FrAu (Fm-3m) by ML-r2SCAN → electronic contribution to the dielectric constant from r2SCAN 3.84
bilayer CuC2NH2Br by ML-r2SCAN+rVV10 (remark: this method failed a lab check) → interfacial work of separation 0.269 J/m²
BiTmO2Br2 (No. 12) by ML-HSE06 (remark: 4f levels left out) → predicted Eg 3.85 eV
crystalline Hf3MoN4 electrode on HfO2 by ML-r2SCAN (remark: a learned potential made the glass) → unrelaxed Wad 2.45 J/m²
AlLi6S5 (No. 185) by ML-GW (G0W0 from r2SCAN) → predicted Eg 3.31 eV
ReTi electrode on ZrO2, with 2 O/nm² at the interface by ML-r2SCAN (remark: a learned potential made the glass; this method failed a lab check) → WF_eff 3.82 eV
HfCaN2 (No. 61) by ML-HSE06 → high-frequency dielectric constant 6.13
NGa (P6/mmm), (0001) surface by ML-RPBE → RPBE adsorption energy of C 3.54 eV
amorphous As28Se54In18 by ML-r2SCAN with HSE06's shift (remark: a learned potential made the glass; this method failed a lab check) → predicted Tauc optical gap 1.41 eV
LiY2S4 (P-3m1), (0001) surface by ML-BEEF-vdW, on RPBE's structures → BEEF-vdW hydrogen adsorption energy E_ads -0.44 eV
NdCoO3 (neodymium cobaltate) (No. 62) by ML-r2SCAN → bulk modulus B0 201 GPa
Ca3Sr3H4O4 (No. 12), temperature: 300 by ML-r2SCAN+rVV10 → average lattice thermal conductivity κL at room temperature without isotope scattering (Boltzmann transport equation, r2SCAN) 6.3 W m⁻¹ K⁻¹
1L-HfS2 contacted by Sn(101) by ML-r2SCAN+rVV10 → work per unit area to rigidly separate the interface 0.39 J/m²
Nb2Ba4TeO12 (No. 160), Cl substitutional on O, in the growth environment that most promotes this defect by ML-r2SCAN with HSE06 band edges (remark: further charges may be stable) → energy of defect formation with the Fermi level at the gap centre 2.05 eV
RhY6Te5(31-1) slab (No. 12) by ML-r2SCAN+rVV10 → WF 3.19 eV
AlLu15O16Se8(010) slab (No. 8), from the bulk band edges by ML-r2SCAN → valence band maximum below the vacuum level 4.88 eV